formula, theory, remark, threshold voltage shift ΔVth [V]
amorphous SiO2/HfO2 stack with an oxide layer whose cations are 75% terbium and 25% tantalum, ML-r2SCAN, a learned potential made the glass; this method failed a lab check; the HfO2 is largely crystalline, -0.29
amorphous SiO2/HfO2 with an oxide layer of 75% Ga and 25% Ag, ML-r2SCAN, a learned potential made the glass; this method failed a lab check; the HfO2 is largely crystalline, -0.33
amorphous SiO2/HfO2 with an oxide layer of 50% Ho and 50% In, ML-r2SCAN, a learned potential made the glass; this method failed a lab check; the HfO2 is largely crystalline, -0.23
amorphous SiO2/HfO2 stack with an oxide layer whose cations are 75% gadolinium and 25% silver, ML-r2SCAN, a learned potential made the glass; this method failed a lab check; the HfO2 is largely crystalline, -0.72
amorphous SiO2/HfO2 stack with an oxide layer whose cations are 50% gallium and 50% praseodymium, ML-r2SCAN, a learned potential made the glass; this method failed a lab check; the HfO2 is largely crystalline, -0.33
amorphous SiO2/HfO2 stack with an oxide layer whose cations are 75% tungsten and 25% molybdenum, ML-r2SCAN, a learned potential made the glass; this method failed a lab check; the HfO2 is largely crystalline, -0.21
amorphous SiO2/HfO2 with an oxide layer of 75% Ga and 25% Eu, ML-r2SCAN, a learned potential made the glass; this method failed a lab check; the HfO2 is largely crystalline, -0.05
amorphous SiO2/HfO2 stack with an oxide layer whose cations are 75% lanthanum and 25% gadolinium, ML-r2SCAN, a learned potential made the glass; this method failed a lab check; the HfO2 is largely crystalline, -0.61